## Ba2SbBr [R-3m]
ML-HSEsol results
ε∞: 5.8

## LuMnW₂O₈ [P1̄, No. 2]
ML-HSE results
ε∞: 4.9

## CsCuF₃ [Cmcm, No. 63]
ML-HSE results
ε∞: 2.4

## Mo₂HCl₂F [R3m, No. 160]
ML-HSE results
ε∞: 4.4

## Ba₂Li₄SnPb₃S₈ [P2₁/c, No. 14]
ML-r²SCAN results
electronic contribution to the dielectric constant from r2SCAN: 6.5

## K₂NbTl₄Pd₂F₁₄ [I222, No. 23]
ML-r2SCAN and HSE06 results
ε∞: 2.8

## Na2GeS3 [I4/mcm]
ML-HSE results
ε∞: 4.1

## Na₃BiSiO₄(CO₃) [P2₁/m, No. 11]
ML-r²SCAN results
ε∞: 3.0